Estimated by a model fitted to DFT

Compound; Method; Remark; Work of separation [J m⁻²]
MgGeO₃(111̄) with a LaNbO₄(221̄) overlayer; estimated r²SCAN+rVV10; -; 1.27
LaCd(100) with a ThRh₃(110) overlayer; estimated r²SCAN+rVV10; -; 4.29
TaNi₂(001) with a FeAl₃Si₂(001) overlayer; estimated r²SCAN+rVV10; -; 4.48
P63/mmc Os(10-10) on Pnna SnWO4(010); estimated r²SCAN+rVV10; this method failed a lab check: work of separation; 1.38
Pd(111) with a Fe(100) overlayer; estimated r²SCAN+rVV10; -; 4.24
YZn(110) with an YB₆(111) overlayer; estimated r²SCAN+rVV10; -; 2.35
PtSn₂(110) with a Tc(101̄1) overlayer; estimated r²SCAN+rVV10; -; 3.2
hexagonal MoTe₂(0001) with an YFeO₃(110) overlayer; estimated r²SCAN+rVV10; -; 0.41
CdSiAs₂(110) with a Ta₃AlC₂(0001) overlayer; estimated r²SCAN+rVV10; this method failed a lab check: work of separation; 2.92
Th₃Sb₄(110) with a SrPd₂(110) overlayer; estimated r²SCAN+rVV10; this method failed a lab check: work of separation; 2.24
Cr(110) on HfC(110) (rock salt structure); estimated r²SCAN+rVV10; this method has passed no lab check, and failed one on pairs that react; 4.77
Al(111) with a Be(0001) overlayer; estimated r²SCAN+rVV10; -; 2.15